This document contains no calculations or measurements, only machine-learned estimates of what each named method would give. Some random noise has been added.

For reference, the ML-r2SCAN+rVV10 relaxed adhesion energy (work per area to split the interface, minimized over which surface keeps the impurity) for Co(0001) on CrB-structured VB(111) with H at 0.21 monolayer coverage trapped beneath the film (remark: this method has passed no lab check, and failed one on pairs that react) is 4.2 J m⁻².
Estimated relaxed interfacial work of separation for a film of Ag(001) on rock salt-structured TiN(110) with C at 1.00 monolayer coverage at the interface (remark: this method has passed no lab check, and failed one on pairs that react) (ML-r2SCAN+rVV10): about 1.7 J m⁻².
With the ML-r2SCAN meta-GGA functional, the relaxed work of adhesion for Fe(110) in contact with O-terminated delafossite-structured PdCoO2(0001) across an interface containing 0.42 ML of Mn (remark: not checked against measurements) works out to about 3.11 J m⁻².
For reference, the ML-r2SCAN meta-GGA interfacial work of separation (both surfaces relaxed, impurity retained by the one that binds it more strongly) for the Ta(110)/rock salt-structured TiN(110) interface with a sheet density of 6.8e14 P atoms per cm² (remark: not checked against measurements) is 1.88 J m⁻².
The entry for Pt3Sn(111)/fluorite-structured CaF2(111) with H impurities at 1.2e15 cm⁻² between film and substrate (remark: this method failed a lab check: a work of adhesion's change between two substrates) records the ML-r2SCAN+rVV10 relaxed work of adhesion as 0.4 J m⁻².
The value we adopt for the ML-r2SCAN meta-GGA relaxed work of separation of the Co(0001)-on-X2 oxyorthosilicate-structured Y2SiO5(001) interface carrying S at 3.1 atoms per nm² (remark: not checked against measurements) is 0.9 J m⁻².
With ML-r2SCAN+rVV10, the work of separation (relaxed, with the impurity staying on whichever surface gives the lower energy) for Sn(100) in contact with TiSi2(001) (C54 type) across an interface containing 11.1 atoms of O per square nanometre (remark: this method has passed no lab check, and failed one on pairs that react) is 0.41 J m⁻².
Our ML-r2SCAN+rVV10 estimate of the interfacial work of separation for the Ag(111)/FeB-structured HfSi(111) boundary decorated with 4.1 atoms of C per square nanometre (remark: this method has passed no lab check, and failed one on pairs that react) is 1.8 J m⁻².
